Surrogate-model predictions for possibly hypothetical materials (not calculations):

Zr2ZnInCu6Pd3 in P4mm was studied in ML-DFT-r2SCAN, where its estimated band gap equals 0.00 eV.